Values estimated by a neural network for known or invented materials (not first-principles results).

## La$_4$AsP$_2$S (Imma, No. 74)
ML-r2SCAN+rVV10 results
interband ε2 (3 eV): 6.6

## MgSbGe14 (Amm2)
ML-DFT (r2SCAN) results
interband ε2 (3 eV): 21

## Mg$_6$Pd$_5$Sb (Immm, No. 71)
ML-DFT (r2SCAN) results
interband ε2 (3 eV): 8

## Mg$_4$Cu$_{12}$Ge$_3$Au$_8$ (P4/mmm, No. 123)
ML-DFT (r2SCAN) results
interband ε2 (3 eV): 9

## BaGa2Zn5 (Immm)
ML-DFT (r2SCAN) results
interband ε2 (3 eV): 16

## PdGa2 (Fm-3m)
ML-DFT (r2SCAN) results
interband ε2 (3 eV): 10

## Sc$_5$Ga$_2$O$_2$ (Imma, No. 74)
ML-DFT (r2SCAN) results
interband ε2 (3 eV): 10

## ScNiTaGa (F$\bar{4}$3m, No. 216)
ML-DFT (r2SCAN) results
interband ε2 (3 eV): 18

## Ca$_3$PdAg$_3$Sn$_2$ (P3m1, No. 156)
ML-DFT (r2SCAN) results
interband ε2 (3 eV): 9

## SrC$_6$ (P6$_3$/mmc, No. 194)
ML-DFT (r2SCAN) results
interband ε2 (3 eV): 1.3

## Zr$_8$In$_9$Ni$_3$Ir$_2$ (P2$_1$/m, No. 11)
ML-DFT (r2SCAN) results
interband ε2 (3 eV): 17

## Nb$_2$Mo$_4$Ge$_5$ (Ibam, No. 72)
ML-DFT (r2SCAN) results
interband ε2 (3 eV): 18

## MgCu$_4$Al$_3$ (P4/mmm, No. 123)
ML-DFT (r2SCAN) results
interband ε2 (3 eV): 11

## Y2SnPt4Rh (P2/c)
ML-DFT (r2SCAN) results
interband ε2 (3 eV): 13

## Pt$_4$Au$_3$Ga (R$\bar{3}$c, No. 167)
ML-DFT (r2SCAN) results
interband ε2 (3 eV): 11

## Cr$_{10}$Co$_5$Pd$_2$Pt$_3$N$_5$ (P4/mmm, No. 123)
ML-DFT (r2SCAN) results
interband ε2 (3 eV): 16

## Ta$_3$C$_2$As (P6$_3$/mmc, No. 194)
ML-DFT (r2SCAN) results
interband ε2 (3 eV): 12

## ScPd$_9$Ir$_2$ (P$\bar{1}$, No. 2)
ML-DFT (r2SCAN) results
interband ε2 (3 eV): 14

## AlAg$_3$Ca$_2$ (Cmcm, No. 63)
ML-DFT (r2SCAN) results
interband ε2 (3 eV): 4.5

## La$_8$Pd$_3$Sb (R$\bar{3}$m, No. 166)
ML-r2SCAN+rVV10 results
interband ε2 (3 eV): 9

## Na$_2$Mg$_3$Pb$_2$ (P$\bar{4}$2c, No. 112)
ML-DFT (r2SCAN) results
interband ε2 (3 eV): 18

## PmHg$_4$TeS (P$\bar{1}$, No. 2)
ML-r2SCAN+rVV10 results
interband ε2 (3 eV): 14

## Ti2NiRh (P4/mmm)
ML-DFT (r2SCAN) results
interband ε2 (3 eV): 21

## PuPd (Cmcm, No. 63)
ML-DFT (r2SCAN) results
interband ε2 (3 eV): 12

## Ca$_2$In$_5$Bi (Pbam, No. 55)
ML-DFT (r2SCAN) results
interband ε2 (3 eV): 6.7

## Pd$_2$Rh$_6$Mg (P4$_2$/mnm, No. 136)
ML-DFT (r2SCAN) results
interband ε2 (3 eV): 13

## Bi$_2$Sn$_5$S$_8$ (P$\bar{3}$m1, No. 164)
ML-r2SCAN+rVV10 results
interband ε2 (3 eV): 24

## Nb$_2$Ir$_2$In (P4/mbm, No. 127)
ML-DFT (r2SCAN) results
interband ε2 (3 eV): 23

## NbCoAu (Pnma, No. 62)
ML-DFT (r2SCAN) results
interband ε2 (3 eV): 24

## TmPd2Ga2 (I4/mmm)
ML-DFT (r2SCAN) results
interband ε2 (3 eV): 6.4

## Cs2BaSc9Hf6N18 (P-31m)
ML-DFT (r2SCAN) results
interband ε2 (3 eV): 5.1

## Cs$_2$Sc$_{12}$Ga$_{32}$Os$_{12}$Au$_3$ (Fm$\bar{3}$m, No. 225)
ML-DFT (r2SCAN) results
interband ε2 (3 eV): 15